Approximate values from a learned model for materials that may not exist:

[ML-r2SCAN+U] MnF3 (space group Cmmm): electron mass (along c) = 1.31 m_e